{"formula": "P-3m1 Ta2C(01-11) on Fm-3m K2SiF6(111)", "xc": "ML-r2SCAN+rVV10", "remark": "this method failed a lab check", "work of separation per unit area [J m-2]": 0.3}
{"formula": "amorphous Al2O3 with a crystalline Ti3Ir overlayer, interfacial oxygen 7 nm⁻²", "xc": "ML-DFT-r2SCAN", "remark": "a learned potential made the glass; this method failed a lab check", "EWF [eV]": 4.0}